MgHf2Pt9 (space group P4/mmm), vacancy-mediated Hf self-diffusion, path: the easiest; ML-r2SCAN on a learned potential's paths; migration energy ΔEm 3.25 eV
LiMn(SO4)(OH) (space group P21/c); ML-r2SCAN+U; effective mass of holes 13.0 m0
amorphous silica/NbSb interface; ML-r²SCAN (remark: a learned potential made the glass); unrelaxed W_sep 0.09 J/m2
film of orthorhombic germanium selenide (001) on rhombohedral iridium trifluoride (0001); ML-r2SCAN+rVV10 with HSE06 band edges; valence-band offset (film minus the substrate) 0.67 eV
K2Tl4Cr6As3S9 (space group P4/mmm); ML-r²SCAN; formation energy -0.79 eV atom⁻¹
amorphous hafnium oxide/CdSn interface; ML-r²SCAN (remark: a learned potential made the glass; this method failed a lab check); effective work function (EWF) 4.05 eV
KTa0.25Sb0.75O3/CaZr0.75Ti0.25O3 on PrScO3(001); an ML model of a dielectric-dependent hybrid+SOC (remark: this method failed a lab check); valence-band offset (first layer minus the second layer) -0.17 eV
Ca11ZrC24 (space group P-1); ML-r²SCAN; G 36.3 GPa